CsSiB3O7 (Pna21)
functional: ML-HSE06
predicted band gap E_g: 7.25 eV

orthorhombic CaAl2O4 (Pmmn, orthorhombic)
functional: ML-HSE06
predicted band gap E_g: 6.80 eV

Ag2PbSeS2 (Cmc21)
functional: ML-HSE06
predicted band gap E_g: 0.40 eV

monoclinic KCuPaSe4 (P21/m, monoclinic)
functional: ML-HSE06
predicted band gap E_g: 0.00 eV

orthorhombic PbIn2S4 (Cmcm, orthorhombic)
functional: ML-DD-r2SCANH with spin-orbit coupling
predicted band gap E_g: 1.32 eV

orthorhombic Sb2CaS4 (Pnma, orthorhombic)
functional: ML-DD-RSH-CAM with spin-orbit coupling
predicted band gap E_g: 1.94 eV

Ba2SrRe2N6 (C2/m)
functional: ML-HSE06
predicted band gap E_g: 2.91 eV

rhombohedral Dy3Cu4B2S8 (R-3m, rhombohedral)
functional: ML-HSE06
remark: 4f levels left out
predicted band gap E_g: 0.00 eV